Estimates for ideal, clean interfaces

L12 TmIn₃ (110) on top of orthorhombic YF₃ (010) was studied in estimated r2SCAN+rVV10 (remark: this method failed a lab check: work of separation), where its work of separation equals 0.74 J/m². chalcopyrite CuBS₂ (101) on top of orthorhombic Rh₂O₃ (001) was studied in estimated r2SCAN+rVV10, where its work of separation equals 1.54 J/m². zircon-type CaCrO₄ (100) on top of cubic Cs₂TeCl₆ (111) was studied in estimated r2SCAN+rVV10, where its work of separation equals 0.37 J/m². hexagonal NbSi₂ (101̄1) on top of cubic V₃Si (100) was studied in estimated r2SCAN+rVV10, where its work of separation equals 4.32 J/m². Within estimated r2SCAN+rVV10, fcc Cu (100) on top of cubic Lu₂Ti₂O₇ (100) (remark: this method failed a lab check: work of separation) is found to have a work of separation of 0.92 J/m². Within estimated r2SCAN+rVV10, Fm-3m Pd(100) on Pm-3m SrTl(110) is found to have a work of separation of 3.14 J/m². Within estimated r2SCAN+rVV10, Os(0001) on Ti-ended Ti5Si3(0001) (Mn5Si3 structure) (remark: this method has passed no lab check, and failed one on pairs that react) is found to have a work of separation of 4.37 J/m². Pm-3m YB6(110) on Im-3m W(110) was studied in estimated r2SCAN+rVV10, where its work of separation equals 4.16 J/m². I-4 ZnAl2Te4(100) on Ibam SiSe2(010) was studied in estimated r2SCAN+rVV10, where its work of separation equals 0.17 J/m². Within estimated r2SCAN+rVV10, rhombohedral SmSI (0001) on top of cubic GaP (100) is found to have a work of separation of 0.23 J/m². F-43m ZnTe(100) on R-3m NaInS2(10-14) was studied in estimated r2SCAN+rVV10, where its work of separation equals 0.4 J/m². Within estimated r2SCAN+rVV10, cubic CoSi₂ (111) on top of C54 RuAl₂ (111) (remark: this method failed a lab check: work of separation) is found to have a work of separation of 2.75 J/m².